# Neural-network predictions for possibly hypothetical materials

Hf(10-10)–BiOCl monolayer interface by ML-r2SCAN+rVV10 with HSE06 band edges (remark: this method failed a lab check) → ΦBn 0.0 eV
TiSe2–MoS2 monolayer interface by ML-r2SCAN+rVV10 with HSE06 band edges (remark: this method failed a lab check) → ΦBn 1.2 eV
Zn(0001)–ZrNCl monolayer interface by ML-r2SCAN+rVV10 with HSE06 band edges (remark: this method failed a lab check) → ΦBn 0.2 eV
monolayer SnS2 on Co(10-10) by ML-r2SCAN+rVV10 with HSE06 band edges (remark: this method failed a lab check) → ΦBn 0.7 eV
Ti(10-11)–MoTe2 monolayer interface by ML-r2SCAN+rVV10 with HSE06 band edges (remark: this method failed a lab check) → ΦBn 0.7 eV
Ti(11-20)–Sb2Te3 monolayer interface by ML-r2SCAN+rVV10 with HSE06 band edges (remark: this method failed a lab check) → ΦBn 0.0 eV
Rh(110)–WSSe monolayer (Se side down) interface by ML-r2SCAN+rVV10 with HSE06 band edges (remark: this method failed a lab check) → ΦBn 1.1 eV
Os(0001)–PtSe2 monolayer interface by ML-r2SCAN+rVV10 with HSE06 band edges (remark: this method failed a lab check) → ΦBn 1.1 eV
Td-MoTe2–WSi2N4 monolayer interface by ML-r2SCAN+rVV10 with HSE06 band edges (remark: this method failed a lab check) → ΦBn 1.7 eV
Ca2N–MoSSe monolayer (S side down) interface by ML-r2SCAN+rVV10 with HSE06 band edges (remark: this method failed a lab check) → ΦBn 0.4 eV
Mo(111)–phosphorene monolayer interface by ML-r2SCAN+rVV10 with HSE06 band edges (remark: this method failed a lab check) → ΦBn 0.8 eV
monolayer WSSe (S side down) on PtTe2 by ML-r2SCAN+rVV10 with HSE06 band edges (remark: this method failed a lab check) → ΦBn 0.4 eV